All results below come from a machine-learned surrogate that estimates what the named method would give; none is a calculation or measurement. Some random noise has been added.

ML-estimated r²SCAN | the O interstitial where ErSi meets Si (110) (remark: an idealized interface) | segregation energy (negative when the best interface site is more stable than a site inside the semiconductor) | -1.79 eV
Property: best-site segregation energy (interface minus semiconductor interior); system: the W_i defect at the plane of contact between HfSiO$_{4}$ and Si (100) (remark: an idealized interface; a learned potential made the glass); ML-estimated r²SCAN value: 0.4 eV.
Going by ML-estimated r²SCAN, the segregation energy for an interface between Pt and Si (110) containing P on the Si sublattice (remark: an idealized interface) should be about -0.8 eV.
We consider the Au interstitial at the interface that Si (100) forms with Cu (remark: an idealized interface), for which the ML-estimated r²SCAN dopant segregation energy is about -2.3 eV.
ML-estimated r²SCAN dopant segregation energy (best interface site relative to the semiconductor interior, negative if the interface is preferred) for the Ir$_{2}$Si/Ge (110) heterointerface hosting the S interstitial (remark: an idealized interface): -3.6 eV.
